# Learned estimates of DFT results for real and hypothetical materials

Compound, Method, Remark, Result
"interface of InGaP (In fraction 0.875) with MgSe, pseudomorphic on InP(110)", ML-HSE06 with spin–orbit coupling, this method failed a lab check, hole barrier from the first layer into the second 1.43 eV
Pm-3m HoRh(110) on I4/mmm Rb2CaH4(001), ML-r2SCAN+rVV10, this method failed a lab check, work of separation 0.65 J/m²